{"formula": "PuCo2Ge2", "sg": "I4/mmm", "xc": "ML-r²SCAN", "ωp,max [eV]": 3.35}
{"formula": "Au9Si2Bi", "sg": "P6/mmm", "xc": "ML-r²SCAN", "ωp,max [eV]": 5.50}